Q: What does ML-r2SCAN meta-GGA give for tetragonal intermetallic Ti3Sc [I4/mmm]?
A: The elastic constant (C66) is 46 GPa.

Q: What does ML-r2SCAN meta-GGA give for Ba2Au4Ge3Si [P-4m2]?
A: The elastic constant (C66) is 27 GPa.